Surrogate-model predictions for real and hypothetical materials (not first-principles results):

amorphous tantalum silicon oxynitride (Ta0.57Si0.43O1.314N0.647) by ML-r2SCAN (remark: a learned potential made the glass) => formation energy -2.2 eV/atom
a-Si0.97Sc0.03O1.99 by ML-r2SCAN (remark: a learned potential made the glass) => formation energy -2.9 eV/atom
a-Te0.74Ga0.18Sb0.08 by ML-r2SCAN+D3 (remark: a learned potential made the glass) => formation energy -0.1 eV/atom
amorphous Mg50Si50 oxynitride with 9% N by ML-r2SCAN (remark: a learned potential made the glass) => formation energy -2.7 eV/atom
amorphous Se61Ta25Al14 oxide by ML-r2SCAN (remark: a learned potential made the glass) => formation energy -2.1 eV/atom
a-Si0.68Sb0.32 by ML-r2SCAN+D3 (remark: a learned potential made the glass) => formation energy -0.1 eV/atom
a-Te0.56Ge0.2As0.14Si0.1 by ML-r2SCAN+D3 (remark: a learned potential made the glass) => formation energy 0.1 eV/atom
amorphous Si53Hf44Al3 oxide by ML-r2SCAN (remark: a learned potential made the glass) => formation energy -3.0 eV/atom